{"compound": "NiPd2Si3", "space_group": "Pnma", "method": "ML-r2SCAN", "modulus of rigidity (G) [GPa]": 71}